These calculated values have been blurred a little, so none is exact

SiO2 (P3221), Fe migration by the interstitial mechanism, α-quartz, charge +1, unpaired electrons: 3 | approximate HSE06 | kinetic barrier to long-range diffusion (along [0 0 1]) 0.14 eV
CaF2 (Fm-3m), vacant Ca site beside O on the F site | approximate HSE06 (remark: O_F–v_Ca can rearrange into a lower defect) | stabilization energy of the pair in O_F(0) + v_Ca(-2) → O_F–v_Ca(-2) 0.26 eV
hafnon (HfSiO4), substitutional titanium on the hafnium sublattice | approximate HSE06 | thermodynamic -1/-2 level above the valence band 6.35 eV
C (Fd-3m), B on the C site next to P replacing a C atom | approximate HSE06 | binding energy with pair and constituents neutral 5.27 eV
monoclinic HfO2, Nb on Hf's site next to interstitial H | approximate HSE06 | binding energy associated with Nb_Hf(+1) + H_i(+1) → Nb_Hf–H_i(+2) -0.39 eV
rhombohedral LaAlO3, substitutional N on the O sublattice paired with N replacing an O atom | approximate HSE06 | reaction energy gain for N_O(0) + N_O(+3) → N_O–N_O(+3) 3.65 eV
4H-silicon carbide, aluminum on the silicon site complexed with vanadium on the silicon site | approximate HSE06 | transition level ε(0/-) measured from the VBM 1.4 eV
monoclinic ZrO2, N occupying one O site with substitutional Ge on the Zr site as its nearest neighbour | approximate HSE06 | pair binding energy (Ge_Zr(0) + N_O(-1) → Ge_Zr–N_O(-1)) 0.2 eV